Approximate values from a learned model (not first-principles results):

La3NdO6 [Ia-3], La migration by the interstitial mechanism, charge: 3, path: the easiest by ML-HSE06 on a learned potential's paths -> migration energy barrier 1.0 eV
single-layer PdSe2/Re(0001) by ML-r²SCAN+rVV10 with HSE06 band edges (remark: this method failed a lab check) -> Φ_Bn 1.1 eV
Lu3C2Sb [P63/mmc, #194] by ML-DFT-r2SCAN -> bulk modulus 103 GPa
Zr2HfIr3 [R-3m, #166] by ML-DFT-r2SCAN -> bulk modulus 216 GPa